Neural-network predictions (not simulated directly)

Task: estimate the ML-r²SCAN result for tetragonal lead squarate (I4<sub>1</sub>/amd).
Answer: m<sub>e</sub>* 1.34 m₀

Task: estimate the ML-r2SCAN+rVV10 result for a-Ta12.2Ti10.6Si8.5O68.7 (remark: a learned potential made the glass).
Answer: energy of formation -3.08 eV/atom

Q: What does ML-r²SCAN give for monoclinic LiAgPdF<sub>5</sub> (C2/c)?
A: The estimated electronic band gap is 0.70 eV.

Task: estimate the ML-r2SCAN+rVV10 result for amorphous Sn71Se19Ga10 oxide (remark: a learned potential made the glass).
Answer: density 6.01 g cm⁻³